All results below come from a machine-learned surrogate that estimates what the named method would give; none is a calculation or measurement. Some random noise has been added.

According to ML-predicted HSE, the association energy for neutral pair from neutral constituents (positive means attraction) for a Mn interstitial complexed with a Zr interstitial (Mnᵢ–Zrᵢ) in cubic diindium trioxide equals -0.87 eV.
ML-predicted HSE | Bi on Al's site next to Ge on Al's site in zinc-blende AlAs (F-43m) | binding energy of the complex (neutral pair from neutral constituents, positive means attraction) | about 0.6 eV
Within ML-predicted HSE, the binding energy for neutral pair from neutral constituents (> 0 is attractive) for the Sc-Na pair (Sc(Zn)–Na(i)) in zinc-blende ZnSe comes to 0.3 eV.
The ML-predicted HSE functional places the E_bind (positive if bound) for neutral defects for F on O's site next to Ti on Cu's site in Cu2O (Pn-3m) at 2.2 eV.
The binding energy E_b for neutral defects (positive means attraction) obtained with ML-predicted HSE for the complex formed by a P-for-O substitution and a Bi-for-O substitution in α-quartz GeO2 (#152) is about 1.0 eV.
The value we adopt for the ML-predicted HSE pair binding energy (neutral charge states, negative if unbound) of calcium substituting for Mo paired with the Mo monovacancy at nearest-neighbour distance in 1L MoSe<sub>2</sub> is 1.0 eV.
In the case of a defect pair of niobium at an interstitial site and substitutional gold on the hafnium site in o-hafnium dioxide (Pca21), the binding energy (positive if they attract) (between neutral defects) from ML-predicted HSE is 7.05 eV.
In this work, the E_b for neutral defects (positive if bound) for a defect pair of an O monovacancy and a Ca dopant on a Ti site (V_O–Ca_Ti) in antiferrodistortive SrTiO3 at the ML-predicted HSE level is 4.50 eV.
According to ML-predicted HSE, the Eb (isolated defects minus complex) for neutral defects for H on S's site next to interstitial Sc in zinc-blende ZnS (F-43m) equals 2.8 eV.
When an extra vanadium atom on the monolayer adjacent to tin substituting for W in 1L WSe<sub>2</sub> is treated with ML-predicted HSE, the pair stabilization energy (energy saved by combining two neutral defects into a neutral complex) is 2.8 eV.
The ML-predicted HSE functional places the pairing energy for neutral defects (positive means attraction) for a nearest-neighbor V_O–Sn_Ti pair in tetragonal SrTiO₃ at about 0.5 eV.
The ML-predicted HSE value of the complex binding energy for neutral pair from neutral constituents (> 0 is attractive) for a nearest-neighbor Au_Ti–Al_i pair in tetragonal strontium titanium oxide (I4/mcm, no. 140) is 6.4 eV.
The Eb (positive means attraction) for neutral pair from neutral constituents obtained with ML-predicted HSE for the Mn_i–Ag_C center in cubic diamond (carbon) is 3.9 eV.
With ML-predicted HSE, the neutral-pair binding energy (positive when the pair is more stable than its separate neutral parts) for the nearest-neighbour configuration of a single vanadium adatom and lithium on the Mo sublattice in 1L MoSe<sub>2</sub> is about 5.08 eV.
In the case of a boron–bromine defect pair (BSi–BrO) in O4 Si1 Zr1 (I4_1/amd, tetragonal), the complex binding energy for neutral defects (energy cost of separating the pair) from ML-predicted HSE is about 6.50 eV.
